compound, space group, case, functional, formation energy of a close antisite pair [eV]
MoCo, "Pmma, no. 51", "single Mo ↔ Co site swap, charge: 0", ML-DFT-r2SCAN, 1.0
K₂SrNb₆F₁₈, "R-3, no. 148", "single K ↔ Sr site swap, charge: 0", ML-r2SCAN+rVV10, 0.9